{"compound": "H14C21S2BrN5", "space_group": "C2", "method": "ML-r2SCAN+rVV10", "m_h [m₀]": 7.6}
{"compound": "BaPdAl", "space_group": "P4/nmm", "method": "ML-r2SCAN+rVV10", "shear modulus of elasticity [GPa]": 9.7}